* Sc4AgBiS8 [R3m], at 300 K: ML-r2SCAN+rVV10 isochoric heat capacity 1.66 MJ/(m³ K)
* ZnGa2GeSbPO10 [R-3], at 300 K: ML-r2SCAN isochoric heat capacity 2.55 MJ/(m³ K)
* CoF₂ [R-3m, rhombohedral], evaluated at temperature T = 300 K: ML-r2SCAN+U+rVV10 isochoric heat capacity 3.06 MJ/(m³ K)
* BaNi₃GaO₈ [C2/m, monoclinic], evaluated at temperature T = 300 K: ML-r2SCAN+U isochoric heat capacity 2.37 MJ/(m³ K)
* NdO₂ [C2/m, monoclinic], evaluated at temperature T = 300 K: ML-r2SCAN isochoric heat capacity 2.32 MJ/(m³ K)
* Sr₂CaZnGa₂F₁₄ [C2/c, monoclinic], evaluated at temperature T = 300 K: ML-r2SCAN isochoric heat capacity 2.74 MJ/(m³ K)
* PbS₂ [P6₃mc, hexagonal], evaluated at temperature T = 300 K: ML-r2SCAN+rVV10 isochoric heat capacity 1.54 MJ/(m³ K)
* SrGeTe₂ [R-3m, rhombohedral], evaluated at temperature T = 300 K: ML-r2SCAN+rVV10 isochoric heat capacity 1.28 MJ/(m³ K)
* Mg₃Ga₄O₉ [C2/m, monoclinic], evaluated at temperature T = 300 K: ML-r2SCAN isochoric heat capacity 2.99 MJ/(m³ K)
* MnAlAgTe₈Mo₃ [P2₁, monoclinic], evaluated at temperature T = 300 K: ML-r2SCAN+rVV10 isochoric heat capacity 1.45 MJ/(m³ K)
* HgZn₂Si₃As₆ [I2₁2₁2₁, orthorhombic], evaluated at temperature T = 300 K: ML-r2SCAN+rVV10 isochoric heat capacity 1.72 MJ/(m³ K)
* α-AgCuPO₄, evaluated at temperature T = 300 K: ML-r2SCAN isochoric heat capacity 2.48 MJ/(m³ K)
* Co₇Cu₃B₇W₈O₄₇ [P1, triclinic], evaluated at temperature T = 300 K: ML-r2SCAN+U isochoric heat capacity 2.62 MJ/(m³ K)
* LiMgP [P4/nmm, tetragonal], evaluated at temperature T = 300 K: ML-r2SCAN isochoric heat capacity 2.09 MJ/(m³ K)
* H₂SbP [P-4m2, tetragonal], evaluated at temperature T = 300 K: ML-r2SCAN+rVV10 isochoric heat capacity 1.40 MJ/(m³ K)
* MnIn₂TiO₆ [R3, rhombohedral], evaluated at temperature T = 300 K: ML-r2SCAN+U isochoric heat capacity 2.78 MJ/(m³ K)